Estimated by a model fitted to DFT

We ran ML-predicted r²SCAN+rVV10 on P63/mmc Hf(0001) on Fd-3m HfMo2(100) and found that its work per unit area to separate the interface into two free surfaces is 4.4 J/m^2. We ran ML-predicted r²SCAN+rVV10 on a cubic ZrN (100)/rutile RuO2 (110) stack and found that its work per unit area to separate the interface into two free surfaces is 3.8 J/m^2. When a TiO2 (101) [I4_1/amd]/cubic GeTe (110) stack is calculated with ML-predicted r²SCAN+rVV10, the work per unit area to separate the interface into two free surfaces is 0.4 J/m^2. When a cubic BeSe (111)A/rhombohedral Ge4As2Te7 (0001) stack is calculated with ML-predicted r²SCAN+rVV10, the work per unit area to separate the interface into two free surfaces is 0.3 J/m^2. When a rhombohedral Ti2O3 (11-20)/orthorhombic ScSi (010) stack is calculated with ML-predicted r²SCAN+rVV10, the work per unit area to separate the interface into two free surfaces is 1.5 J/m^2. We ran ML-predicted r²SCAN+rVV10 on a hexagonal TiB2 (10-12)/hexagonal Ru2B3 (10-10) stack and found that its work per unit area to separate the interface into two free surfaces is 4.9 J/m^2. We ran ML-predicted r²SCAN+rVV10 on a hexagonal Re (10-10)/bcc Li (100) stack and found that its work per unit area to separate the interface into two free surfaces is 2.7 J/m^2. When P63/mcm Sc5Ge3(10-11) on Fm-3m Ir(100) is calculated with ML-predicted r²SCAN+rVV10, the work per unit area to separate the interface into two free surfaces is 4.7 J/m^2.